Approximate values from a learned model for known or invented materials.

ML-r2SCAN+rVV10 with HSE06 band edges run on YZn(111)/Bi2Se3(0001) contact (remark: this method failed a lab check) finished: n-type Schottky barrier = -0.55 eV
ML-r2SCAN+rVV10 with HSE06 band edges run on Im-3m Fe(100) on R-3m CsICl2(01-12) (remark: this method failed a lab check) finished: n-type Schottky barrier = 1.91 eV
ML-r2SCAN+rVV10 with HSE06 band edges run on Zn(10-10)/BaGeO3(001) contact (remark: this method failed a lab check) finished: n-type Schottky barrier = 1.11 eV
ML-r2SCAN+rVV10 with HSE06 band edges run on monoclinic MoTe2(001)/Te2SO7(010) contact, lattice match 2 (remark: this method failed a lab check) finished: n-type Schottky barrier = 0.52 eV
ML-r2SCAN+rVV10 with HSE06 band edges run on TiSi2(111) (Fddd)/K2Se(110) contact (remark: this method failed a lab check) finished: n-type Schottky barrier = 0.78 eV
ML-r2SCAN+rVV10 with HSE06 band edges run on ZrRh3(110)/BeO(10-10) contact (remark: this method failed a lab check) finished: n-type Schottky barrier = 4.99 eV
ML-r2SCAN+rVV10 with HSE06 band edges run on TaN(10-10) (P-6m2)/GeS(100) contact (remark: this method failed a lab check) finished: n-type Schottky barrier = 1.54 eV
ML-r2SCAN+rVV10 with HSE06 band edges run on Co2Si(101)/K2PtCl6(100) contact (remark: this method failed a lab check) finished: n-type Schottky barrier = 0.68 eV
ML-r2SCAN+rVV10 with HSE06 band edges run on ZrN(100)/AgGaSe2(110) contact (remark: this method failed a lab check) finished: n-type Schottky barrier = 0.33 eV
ML-r2SCAN+rVV10 with HSE06 band edges run on P-3m1 Ag2F(10-10) on F-43m ZrCoBi(110) (remark: this method failed a lab check) finished: n-type Schottky barrier = 0.91 eV
ML-r2SCAN+rVV10 with HSE06 band edges run on NdCd(100)/InGaSb2(001) [zincblende (100)] contact (remark: this method failed a lab check; 4f levels left out) finished: n-type Schottky barrier = -0.07 eV
ML-r2SCAN+rVV10 with HSE06 band edges run on VB2(10-11)/BaO(100) contact (remark: this method failed a lab check) finished: n-type Schottky barrier = 1.10 eV
ML-r2SCAN+rVV10 with HSE06 band edges run on Fm-3m Al(110) on P42/mnm GeO2(110), fit 2 (remark: this method failed a lab check) finished: n-type Schottky barrier = 0.25 eV
ML-r2SCAN+rVV10 with HSE06 band edges run on P42/mnm TaO2(100) on P63/mmc BaAgSb(10-10) (remark: this method failed a lab check) finished: n-type Schottky barrier = 0.49 eV
ML-r2SCAN+rVV10 with HSE06 band edges run on Cu15Si4(110)/Rb2Te(111) contact (remark: this method failed a lab check) finished: n-type Schottky barrier = 0.44 eV
ML-r2SCAN+rVV10 with HSE06 band edges run on Ca(100)/AgInS2(101) contact (remark: this method failed a lab check) finished: n-type Schottky barrier = -0.23 eV
ML-r2SCAN+rVV10 with HSE06 band edges run on hexagonal Co(10-10)/BaWO4(001) contact (remark: this method failed a lab check) finished: n-type Schottky barrier = 1.68 eV
ML-r2SCAN+rVV10 with HSE06 band edges run on P4/mmm CuAu(110) on Pnma TlF3(101) (remark: this method failed a lab check) finished: n-type Schottky barrier = -0.50 eV
ML-r2SCAN+rVV10 with HSE06 band edges run on Ni3N(10-11)/LaCuO2(11-20) contact, lattice match 3 (remark: this method failed a lab check) finished: n-type Schottky barrier = 1.67 eV
ML-r2SCAN+rVV10 with HSE06 band edges run on FeNi3(111)/SrTe(100) contact (remark: this method failed a lab check) finished: n-type Schottky barrier = 0.46 eV
ML-r2SCAN+rVV10 with HSE06 band edges run on IrO2(100)/LaCuO2(01-12) contact (remark: this method failed a lab check) finished: n-type Schottky barrier = 2.47 eV
ML-r2SCAN+rVV10 with HSE06 band edges run on P21212 Pd7Se4(010) on Pbam Ca2SnO4(010) (remark: this method failed a lab check) finished: n-type Schottky barrier = 1.66 eV
ML-r2SCAN+rVV10 with HSE06 band edges run on YbHg(110)/GeS(100) contact (remark: this method failed a lab check) finished: n-type Schottky barrier = 0.50 eV
ML-r2SCAN+rVV10 with HSE06 band edges run on Ta2Se(001)/Ba2ZnO3(010) contact (remark: this method failed a lab check) finished: n-type Schottky barrier = 3.53 eV